* monoclinic Cl$_{9}$Pr$_{7}$Te$_{6}$ (No. 13): ML-r2SCAN+rVV10 effective mass (holes) 0.72 m₀
* tetragonal lutetium niobate (No. 141): ML-r2SCAN effective mass (holes) 3.09 m₀
* hexagonal MnO$_{5}$SiSr (No. 194): ML-r2SCAN+U effective mass (holes) 2.52 m₀
* monoclinic Hf$_{2}$O$_{5}$Pb (No. 12): ML-r2SCAN effective mass (holes) 2.02 m₀
* cubic Fr2NaScF6 (Fm-3m): ML-r2SCAN effective mass (holes) 9.1 m₀
* monoclinic C$_{10}$H$_{8}$CaN$_{2}$O$_{2}$S$_{2}$ (No. 14): ML-r2SCAN+rVV10 effective mass (holes) 6.5 m₀
* monoclinic CsF$_{4}$TlZn (No. 11): ML-r2SCAN effective mass (holes) 2.53 m₀
* triclinic C$_{19}$H$_{17}$IO$_{2}$ (No. 2): ML-r2SCAN+rVV10 effective mass (holes) 8.6 m₀